ML estimates for real and hypothetical materials.

Compound, Space group, Theory, Reflectance (650 nm) [%]
MgAu4Sn3, "I4/mmm, #139", ML-r2SCAN meta-GGA, 82.3
V5TiRu2, "I4/mmm, #139", ML-r2SCAN meta-GGA, 61.6
MnZnAl, "P4/nmm, #129", ML-r2SCAN meta-GGA, 59.2
SmBi2O6, "P-31m, #162", ML-r2SCAN meta-GGA, 15.4